Formula	Symmetry	System	Method	Result
orthorhombic NbRh2Pd	Pmmn	-	ML-r2SCAN meta-GGA	rms Fermi velocity 3.14 ×10⁵ m/s
Cs2ThBr4Cl2	C2/m	-	ML-r2SCAN shifted to the HSE06 gap + spin-orbit coupling	onset of direct absorption at 10 per μm 5.55 eV
hexagonal Mg2IrHf	P63/mmc	-	ML-r2SCAN meta-GGA	interband ε2 (0.5 eV) 36.1
cubic Hg2CrTaO6	Fm-3m	-	ML-r2SCAN meta-GGA	largest atomic moment 2.35 μB
Ni7Fe22O40	C2/m	-	ML-r2SCAN+U	refractive index at 589 nm 2.56
tetragonal BaMgF4	I4/mcm	-	ML-r2SCAN shifted to the HSE06 gap	refractive index at long wavelengths 1.429
monoclinic Nb3Zn2Al4	C2/m	-	ML-r2SCAN meta-GGA	bulk over shear modulus 1.47
CrMn2AsN	I-42m	-	ML-r2SCAN meta-GGA	states at the Fermi level 0.336 per eV per atom
Mg4AuGa	P4/mmm	-	ML-r2SCAN meta-GGA	permittivity at 633 nm (ε2) 7.8
monoclinic AgDyO2	P21/c	-	ML-r2SCAN meta-GGA	highest polar longitudinal frequency 608 cm-1
monoclinic MgEuP4O12	C2/c	300 K	ML-r2SCAN meta-GGA	frequency below which heat is carried (90%) 284 cm-1
Tl2AsS2	C2/m	(20-3) surface	ML-r2SCAN+rVV10	estimated gap at face 0.82 eV
orthorhombic Sr6Ca4Ag4Rh	Pnma	-	ML-r2SCAN meta-GGA	hydrostatic bulk modulus 23 GPa
rhombohedral Be3GaCr8Se16	R3m	-	ML-r2SCAN meta-GGA	vibrational free energy (50 K) 38.3 meV/atom
TaIr4Pd7Pt4	P4/mmm	-	ML-r2SCAN meta-GGA	spin polarisation of current 2 %
La2Zn2Au	Immm	-	ML-r2SCAN meta-GGA	reflectance (550 nm) 64.3 %